ML-r2SCAN+rVV10, against HSE06's band edges predicts that a vanadium substitutional on Ge in triclinic Ge4SeS3 [P-1] has a deepest defect transition level, from the nearer of the VBM and CBM of 0.51 eV.
ML-r2SCAN, against HSE06's band edges predicts that Cl at an interstitial site (Cl_i) in monoclinic Cu2CdSnSe2S2 [C2] has a deepest defect transition level, from the nearer of the VBM and CBM of 0.272 eV.
ML-r2SCAN, against HSE06's band edges gives a Cl substitutional on S (ClS) in orthorhombic AgHg2BS4 [Pmn21] a deepest defect transition level, from the nearer of the VBM and CBM of 0.233 eV.
ML-r2SCAN, against HSE06's band edges predicts that H at an interstitial site (H_i) in monoclinic Sr2ZnO3 [C2/c] has a deepest defect transition level, from the nearer of the VBM and CBM of 1.15 eV.
ML-r2SCAN, against HSE06's band edges predicts that an As substitutional on O (AsO) in hexagonal Cu3Sc2GaO6 [P63/mcm] has a deepest defect transition level, from the nearer of the VBM and CBM of 1.23 eV.
ML-r2SCAN, against HSE06's band edges predicts that interstitial H in CuAlSi2As4 [I-4] has a deepest defect transition level, from the nearer of the VBM and CBM of 0.62 eV.
ML-r2SCAN+rVV10, against HSE06's band edges gives H at an interstitial site (H_i) in monoclinic Zn2Sn2SbP3 [C2] a deepest defect transition level, from the nearer of the VBM and CBM of 0.303 eV.
ML-r2SCAN+rVV10, against HSE06's band edges predicts that Co at an interstitial site (Co_i) in monoclinic Sc2PoO2 [Cc] has a deepest defect transition level, from the nearer of the VBM and CBM of 0.330 eV.
ML-r2SCAN, against HSE06's band edges gives a vanadium substitutional on Ga in orthorhombic GaTaO4 [Pnc2] a deepest defect transition level, from the nearer of the VBM and CBM of 2.48 eV.
ML-r2SCAN, against HSE06's band edges gives Rh on Cu's site in Cu3PSe2S2 [Pmn21] a deepest defect transition level, from the nearer of the VBM and CBM of 0.61 eV.
ML-r2SCAN, against HSE06's band edges predicts that Mn on W's site in Li2WS4 [I-42m] has a deepest defect transition level, from the nearer of the VBM and CBM of 1.22 eV.
ML-r2SCAN+rVV10, against HSE06's band edges predicts that interstitial H in SiS2 [Ibam] has a deepest defect transition level, from the nearer of the VBM and CBM of 1.75 eV.
ML-r2SCAN, against HSE06's band edges gives interstitial Pt in La3Ga5O12 [Ia-3d] a deepest defect transition level, from the nearer of the VBM and CBM of 2.12 eV.
ML-r2SCAN+rVV10, against HSE06's band edges predicts that Bi on Se's site in HgZn3Se4 [Pmn21] has a deepest defect transition level, from the nearer of the VBM and CBM of 0.74 eV.
ML-r2SCAN+rVV10, against HSE06's band edges gives a Te substitutional on Cl (TeCl) in monoclinic Tl2Mg3Cl8 [C2/m] a deepest defect transition level, from the nearer of the VBM and CBM of 1.96 eV.
ML-r2SCAN, against HSE06's band edges gives Br at an interstitial site (Br_i) in kesterite-type Cu2ZnSiTe4 a deepest defect transition level, from the nearer of the VBM and CBM of 0.459 eV.
ML-r2SCAN, against HSE06's band edges gives a Li substitutional on Cd (LiCd) in orthorhombic Cd2PI [Pna21] a deepest defect transition level, from the nearer of the VBM and CBM of 0.79 eV.
ML-r2SCAN, against HSE06's band edges gives a N substitutional on O (NO) in orthorhombic Cd3SrO4 [Pmn21] a deepest defect transition level, from the nearer of the VBM and CBM of 0.72 eV.
ML-r2SCAN, against HSE06's band edges predicts that a Cu substitutional on Mg (CuMg) in olivine-type Mg2GeS4 has a deepest defect transition level, from the nearer of the VBM and CBM of 1.50 eV.
ML-r2SCAN, against HSE06's band edges predicts that a C substitutional on Ge (CGe) in tetragonal K2Y4GeO9 [P4/mbm] has a deepest defect transition level, from the nearer of the VBM and CBM of 1.38 eV.
ML-r2SCAN, against HSE06's band edges gives I at an interstitial site (I_i) in cubic In2O3 [Ia-3] a deepest defect transition level, from the nearer of the VBM and CBM of 0.97 eV.
ML-r2SCAN, against HSE06's band edges gives interstitial Na in Ba3Sr3Si5C2 [P-1] a deepest defect transition level, from the nearer of the VBM and CBM of 0.149 eV.
ML-r2SCAN, against HSE06's band edges gives B at an interstitial site (B_i) in rhombohedral Sn15SiS32 [R-3m] a deepest defect transition level, from the nearer of the VBM and CBM of 0.491 eV.